Estimates, from a fitted model

Columns: ML-estimated band-gap energy [electron volts]; ML-estimated energy of formation [eV/atom]; ML-estimated volume per atom [Å³ per atom]
Na2Zn(SiSe3)2, 2.96 -0.88 25.3
AgSeO2F, 3.37 -0.91 14.81
Sb0.2Bi1.8Se3, 0.57 -0.28 28.1
Nd1.9As0.1SeO2, 3.19 -3.36 18.98
Dy4CdCu2GeS10, 2.26 -1.52 20.4
NiO0.98Te0.02, 3.60 -1.24 9.23
KGeHS3, 3.16 -0.74 23.7
CuIn0.57Ga0.43S2, 1.84 -0.67 20.1
TiSn9O20, 3.91 -2.09 11.73
Cu0.98Rb0.02AuS4, 0.99 -0.12 19.54
Y3BWO9, 3.94 -3.30 11.91
strontium lutetium oxide, 5.36 -3.66 14.02
Sr0.91Cd0.09F2 (Fm-3m), 9.35 -4.05 15.93
Sr3Pr2Sc4O12, 5.43 -3.71 13.62
Ag2VS3, 1.01 -0.51 20.9
CeAg2P2S7, 2.06 -0.79 22.1
BaSr3Sb2O, 1.19 -1.74 31.4
InTe2TlO6, 3.55 -1.28 16.56
MnSn8.8Sr0.2O20, 3.65 -1.96 11.84
AlCa4B3O10, 6.69 -3.23 11.63
Ag2Si0.9Ge0.1HgS4, 2.14 -0.41 22.0
SrAgAsO4, 3.26 -1.91 14.62
Na0.75Li0.25NO3, 4.15 -0.99 12.03
Rb0.6K0.4CeS2, 2.52 -2.15 29.4